Estimated by a model fitted to DFT

## PtS(110)/RuAl2(111)
surrogate r²SCAN+rVV10 results
work of separation: 2.6 J/m^2

## ScTe(10-10)/AlAs(111)A
surrogate r²SCAN+rVV10 results
remark: this method failed a lab check: work of separation
work of separation: 0.6 J/m^2

## PdSb2(100)/V3B2(100)
surrogate r²SCAN+rVV10 results
work of separation: 3 J/m^2

## AcH2(111)/Ir(111)
surrogate r²SCAN+rVV10 results
work of separation: 3.4 J/m^2

## Sr2TiO4(001)/ZrGeTe4(010)
surrogate r²SCAN+rVV10 results
work of separation: 0.3 J/m^2

## AgGaS2(101)/MgSe(100)
surrogate r²SCAN+rVV10 results
work of separation: 0.4 J/m^2

## I41/amd Sn(100) on C2/c Cu6Sn5(110)
surrogate r²SCAN+rVV10 results
work of separation: 1.4 J/m^2

## Ar(100)/SiO2(001) (I-42d)
surrogate r²SCAN+rVV10 results
work of separation: 0.1 J/m^2

## Ni3P(100)/LaMg3(110)
surrogate r²SCAN+rVV10 results
work of separation: 3 J/m^2

## Pd(001) on ThO2(111) (fluorite structure)
surrogate r²SCAN+rVV10 results
remark: this method failed a lab check: a work of adhesion's change between two substrates
work of separation: 1.4 J/m^2

## PtSn2(111)/Mg2Ge(111)
surrogate r²SCAN+rVV10 results
remark: this method failed a lab check: work of separation
work of separation: 1.5 J/m^2

## Pbcn W2C(101) on Fm-3m LaH2(111)
surrogate r²SCAN+rVV10 results
work of separation: 2.8 J/m^2

## NiSi(001)/TiGe2(111)
surrogate r²SCAN+rVV10 results
work of separation: 2.2 J/m^2

## Ti(10-11)/LuPd(100)
surrogate r²SCAN+rVV10 results
work of separation: 3.6 J/m^2

## Au(111)/BaPd(010)
surrogate r²SCAN+rVV10 results
work of separation: 1.6 J/m^2

## ZrB2(10-11)/HfSiO4(101)
surrogate r²SCAN+rVV10 results
remark: this method failed a lab check: work of separation
work of separation: 1.5 J/m^2

## MoB2(10-11)/Tl(0001)
surrogate r²SCAN+rVV10 results
work of separation: 2 J/m^2

## P63/mmc Ti(10-10) on Pm-3m LaMg(111)
surrogate r²SCAN+rVV10 results
work of separation: 2.7 J/m^2

## Ra(100)/HfGe2(010)
surrogate r²SCAN+rVV10 results
work of separation: 1.6 J/m^2

## Co2Al9(011)/CdGeAs2(100)
surrogate r²SCAN+rVV10 results
remark: this method failed a lab check: work of separation
work of separation: 1.7 J/m^2

## P-6m2 WC(10-10) on P63/mmc Ti2GaN(0001)
surrogate r²SCAN+rVV10 results
work of separation: 6.5 J/m^2

## Pm-3n Nb3Au(110) on Pnma SrHfO3(001)
surrogate r²SCAN+rVV10 results
remark: this method failed a lab check: work of separation
work of separation: 2.3 J/m^2

## CoSn2(100)/4H SiC(0001)B
surrogate r²SCAN+rVV10 results
remark: this method failed a lab check: work of separation
work of separation: 2.4 J/m^2

## As2O5(100)/Cu2HgSiTe4(001)
surrogate r²SCAN+rVV10 results
work of separation: 1.3 J/m^2

## Mo2GaC(0001)/Au(111)
surrogate r²SCAN+rVV10 results
work of separation: 3.7 J/m^2

## body-centered cubic W(111)/NiB(110)
surrogate r²SCAN+rVV10 results
work of separation: 5 J/m^2

## SnO2(100) with a Hf(0001) overlayer
surrogate r²SCAN+rVV10 results
remark: this method failed a lab check: a work of adhesion's change between two substrates
work of separation: 5.6 J/m^2

## Zn(10-10)/AlSb(110)
surrogate r²SCAN+rVV10 results
remark: this method failed a lab check: work of separation
work of separation: 0.8 J/m^2

## Bi(01-12)/monoclinic MoO2(010)
surrogate r²SCAN+rVV10 results
work of separation: 0.5 J/m^2

## LaMg3(100)/body-centered cubic W(111)
surrogate r²SCAN+rVV10 results
work of separation: 3.2 J/m^2

## Fm-3m Pd(100) on P6/mmm TiB2(10-12)
surrogate r²SCAN+rVV10 results
work of separation: 4.7 J/m^2

## Hf-terminated HfB2(0001) with a Cd(0001) overlayer
surrogate r²SCAN+rVV10 results
remark: this method has passed no lab check, and failed one on pairs that react
work of separation: 3.1 J/m^2